Estimates, from a fitted model

ML-estimated formation enthalpy [eV/atom]
Cu$_{21}$Gd$_{4}$Ni$_{14}$Th$_{6}$: -0.25
Cu$_{3}$Pd$_{4}$Pu$_{3}$U: -0.49
Sr$_{7}$U$_{0.7}$Ru$_{3.3}$O$_{19}$: -2.43
Bi$_{3}$Po (P6$_{3}$/mmc): -0.09
AmLi$_{7}$Sb$_{5}$: -0.70
Ag$_{2}$O$_{4}$U: -1.97
Cu$_{2}$Pu: -0.13
O$_{16}$Te$_{2}$ThV$_{4}$: -2.30